Output of a DFT surrogate for possibly hypothetical materials

ML-r2SCAN gives an amorphous SiO$_2$/HfO$_2$ gate stack with AgO_x dipole layer (remark: a learned potential made the glass; this method failed a lab check; the HfO2 is largely crystalline) a shift in threshold voltage of -0.95 V.
ML-r2SCAN predicts that a-SiO$_2$/(Pb,Y)O$_x$/a-HfO$_2$ (Pb:Y = 75:25 in the interlayer) (remark: a learned potential made the glass; this method failed a lab check; the HfO2 is largely crystalline) has a shift in threshold voltage of -0.80 V.
ML-r2SCAN predicts that the amorphous SiO$_2$/HfO$_2$ interface with 3.6×10¹⁴ cations per cm² (50% Nd, 50% U) added as an oxide layer (remark: a learned potential made the glass; this method failed a lab check; the HfO2 is largely crystalline) has a shift in threshold voltage of -0.28 V.
ML-r2SCAN gives a-SiO$_2$/(Sn,Mo)O$_x$/a-HfO$_2$ (Sn:Mo = 50:50 in the interlayer) (remark: a learned potential made the glass; this method failed a lab check; the HfO2 is largely crystalline) a shift in threshold voltage of -0.19 V.
ML-r2SCAN predicts that a-SiO$_2$/(Ge,Yb)O$_x$/a-HfO$_2$ (Ge:Yb = 75:25 in the interlayer) (remark: a learned potential made the glass; this method failed a lab check; the HfO2 is largely crystalline) has a shift in threshold voltage of -0.09 V.
ML-r2SCAN predicts that a-SiO$_2$/(Ge,V)O$_x$/a-HfO$_2$ (Ge:V = 50:50 in the interlayer) (remark: a learned potential made the glass; this method failed a lab check; the HfO2 is largely crystalline) has a shift in threshold voltage of -0.18 V.
ML-r2SCAN gives a-SiO$_2$/(Ce,Sn)O$_x$/a-HfO$_2$ (Ce:Sn = 75:25 in the interlayer) (remark: a learned potential made the glass; this method failed a lab check; the HfO2 is largely crystalline) a shift in threshold voltage of -0.42 V.
ML-r2SCAN predicts that a-SiO$_2$/(Pb,Na)O$_x$/a-HfO$_2$ (Pb:Na = 50:50 in the interlayer) (remark: a learned potential made the glass; this method failed a lab check; the HfO2 is largely crystalline) has a shift in threshold voltage of -1.31 V.
ML-r2SCAN predicts that a-SiO$_2$/(La,Gd)O$_x$/a-HfO$_2$ (La:Gd = 75:25 in the interlayer) (remark: a learned potential made the glass; this method failed a lab check; the HfO2 is largely crystalline) has a shift in threshold voltage of -0.61 V.
ML-r2SCAN predicts that a-SiO$_2$/(Sc,Sr)O$_x$/a-HfO$_2$ (Sc:Sr = 75:25 in the interlayer) (remark: a learned potential made the glass; this method failed a lab check; the HfO2 is largely crystalline) has a shift in threshold voltage of -0.45 V.
ML-r2SCAN gives amorphous SiO2/HfO2 with an oxide layer of 75% Pr and 25% Ti (remark: a learned potential made the glass; this method failed a lab check; the HfO2 is largely crystalline) a shift in threshold voltage of -0.46 V.
ML-r2SCAN predicts that a-SiO$_2$/(Dy,Ge)O$_x$/a-HfO$_2$ (Dy:Ge = 75:25 in the interlayer) (remark: a learned potential made the glass; this method failed a lab check; the HfO2 is largely crystalline) has a shift in threshold voltage of -0.31 V.